ML-DFT (r2SCAN) gives MnY2GeSi2 [P-4m2] a solar-weighted absorptance of an optically thick sample of 50.3 %.
ML-DFT (r2SCAN) gives AlIn4Zn3 [Cmme] a solar-weighted absorptance of an optically thick sample of 11.9 %.
ML-DFT (r2SCAN) predicts that RhBaAs2 [Cmcm] has a solar-weighted absorptance of an optically thick sample of 48.6 %.
ML-DFT (r2SCAN) gives ZnAu6Zr [C2/m] a solar-weighted absorptance of an optically thick sample of 38.6 %.